Surrogate-model predictions

Crystal  Method  Work of separation [J/m²]
orthorhombic titanium monosilicide (001)/cubic cobalt(100) interface  estimated r2SCAN+rVV10  3.8